Task: estimate the ML-r2SCAN+rVV10 result for bilayer Ni2AsSe2 (remark: this method failed a lab check).
Answer: ideal work of separation 0.415 J/m2

Q: What does an ML model of a learned potential give for gallium-germanium-selenium glass (8 at.% Ga, 29 at.% Ge and 63 at.% Se)?
A: The density (d) is 4.28 g/cc.

Q: What does ML-r2SCAN+U give for a neutral O vacancy in LaAlIrO6 (P-31c) (O-rich)?
A: The defect formation enthalpy ΔHf is 2.81 eV.

Q: What does ML-r2SCAN+rVV10 give for PmOF (P21/m)?
A: The conduction-band effective mass is 0.90 m₀.

Task: estimate the ML-r2SCAN result for VIr3 on β-Ga2O3(100).
Answer: specific interfacial energy 2.45 J/m2

Task: estimate the ML-r2SCAN+U result for Na2Te3F8 (#166).
Answer: conduction-band effective mass 1.44 m₀

Q: What does ML-r2SCAN+rVV10 give for tantalum-tellurium-selenium glass (5 at.% Ta, 53 at.% Te and 42 at.% Se) (remark: a learned potential made the glass)?
A: The formation energy is 0.01 eV per atom.

Task: estimate the ML-r2SCAN result for a NbGe2 contact on InAlAs2(001).
Answer: specific interfacial energy 1.17 J/m2